Ca5MgZn4 (P4/mmm, #123) by ML-r2SCAN → bare plasma frequency ω_pl 5.51 eV
Ca2Ti6In4Pd3 (I41/acd, #142) by ML-r2SCAN → bare plasma frequency ω_pl 1.71 eV
HfTi7Al15Co19 (P3m1, #156) by ML-r2SCAN → bare plasma frequency ω_pl 1.92 eV
YNiCu2 (Cmcm, #63) by ML-r2SCAN → bare plasma frequency ω_pl 4.21 eV
Mn3Fe7Pd12Pt12Au2 (Cmmm, #65) by ML-r2SCAN → bare plasma frequency ω_pl 4.50 eV
Mg3RuRh2Ni3 (P-62m) by ML-r2SCAN → bare plasma frequency ω_pl 3.76 eV
Co3Ga2In (P4/mmm, #123) by ML-r2SCAN → bare plasma frequency ω_pl 3.64 eV
LaMoC (P4/nmm) by ML-r²SCAN+rVV10 → bare plasma frequency ω_pl 3.89 eV
Nb2Co5Si2B3 (P4/mmm) by ML-r2SCAN → bare plasma frequency ω_pl 3.30 eV
Zr4InSn (P4/mcc) by ML-r2SCAN → bare plasma frequency ω_pl 3.19 eV
RhV2Te6 (C2/m, #12) by ML-r²SCAN, from the Fermi surface → average Drude plasma frequency 1.76 eV
Tb8Fe3Ag2B18Pb2 (P-4, #81) by ML-r2SCAN → bare plasma frequency ω_pl 1.43 eV
RbZr3TlMo3S6 (P63/m, #176) by ML-r²SCAN+rVV10 → bare plasma frequency ω_pl 1.93 eV
ScPdAgGa (F-43m, #216) by ML-r2SCAN → bare plasma frequency ω_pl 5.20 eV
VNbW2B4 (Pmm2, #25) by ML-r2SCAN → bare plasma frequency ω_pl 5.60 eV
Hf6Co4Si5Sn2 (P-62m, #189) by ML-r2SCAN → bare plasma frequency ω_pl 2.16 eV
SiAs2POs8 (Pmn21, #31) by ML-r2SCAN → bare plasma frequency ω_pl 2.89 eV
Cs2AlTe12Pd2Rh3 (P-31m, #162) by ML-r2SCAN → bare plasma frequency ω_pl 2.04 eV
Cu5PdPt6 (Immm, #71) by ML-r2SCAN → bare plasma frequency ω_pl 5.32 eV
SrLa3Zn2 (P4/mmm, #123) by ML-r2SCAN → bare plasma frequency ω_pl 2.68 eV
BaFe3Si3 (P63/m) by ML-r2SCAN → bare plasma frequency ω_pl 1.91 eV
NbZnTi (Amm2, #38) by ML-r2SCAN → bare plasma frequency ω_pl 2.60 eV
Sr2InAs2 (R-3c, #167) by ML-r²SCAN+rVV10 → bare plasma frequency ω_pl 2.17 eV
Rh5CuZn6 (Immm, #71) by ML-r2SCAN → bare plasma frequency ω_pl 5.15 eV
Y2ScCu15 (P6/mmm, #191) by ML-r2SCAN → bare plasma frequency ω_pl 4.70 eV
CuBi3 (P-3) by ML-r²SCAN+rVV10 → bare plasma frequency ω_pl 4.72 eV
Ba4Pu6CrGaCu8 (Cmcm) by ML-r2SCAN → bare plasma frequency ω_pl 1.49 eV
La8Pd5Au (I-4, #82) by ML-r²SCAN, from the Fermi surface → average Drude plasma frequency 1.83 eV
Sr2NiO3Cl (P4/nmm, #129) by ML-r²SCAN+U → bare plasma frequency ω_pl 1.20 eV
V4CuGa3 (P-4m2) by ML-r2SCAN → bare plasma frequency ω_pl 2.51 eV
Hf5Zr4Sc2N11 (P-3m1, #164) by ML-r2SCAN → bare plasma frequency ω_pl 5.80 eV
Cu12IrSi3 (Pmmm) by ML-r2SCAN → bare plasma frequency ω_pl 4.88 eV